A machine-learned model estimated all of the following values to approximate the stated functional; they are not calculations or measurements. Some random noise has been added.

With exchange and correlation described by ML-predicted hybrid DFT (HSE06), the pair binding energy for neutral defects (> 0 is attractive) for a B–Mg defect pair (B_Si–Mg_Si) in β-Si3N4 is 1.1 eV.
For a system consisting of the B_i-Ag_Al complex in aluminum arsenide (AlAs), the ML-predicted hybrid DFT (HSE06) pairing energy (neutral pair from neutral constituents, positive means attraction) is 3.4 eV.
The ML-predicted hybrid DFT (HSE06) result for the binding energy (energy released on pairing) for neutral defects of As on B's site next to interstitial Li in h-BN (P63/mmc) is 2.28 eV.
According to ML-predicted hybrid DFT (HSE06), the association energy (energy released on pairing) for neutral pair from neutral constituents for the S_{O}–In_{Ti} complex in antiferrodistortive TiSrO3 equals about 0.3 eV.
Within ML-predicted hybrid DFT (HSE06), the complex binding energy (positive if bound) for neutral pair from neutral constituents for the ruthenium-hydrogen pair (Ru_Ti–H_i) in anatase (titanium(IV) oxide) comes to about 2.98 eV.
For a system consisting of a complex of a beryllium dopant on a tungsten site and a bromine dopant on a selenium site in 2H-WSe2 (P6_3/mmc), the ML-predicted hybrid DFT (HSE06) binding energy of the complex for neutral defects (energy cost of separating the pair) is about 1.74 eV.
With the ML-predicted hybrid DFT (HSE06) functional, the complex binding energy (neutral defects, > 0 is attractive) for the V$_\text{B}$–W$_\text{i}$ center in h-BN (P6$_3$/mmc, #194) works out to about 8.2 eV.
For the binding energy E_b for neutral defects (> 0 is attractive) of the Nb_C–Te_C pair in diamond (carbon), ML-predicted hybrid DFT (HSE06) yields 1.66 eV.
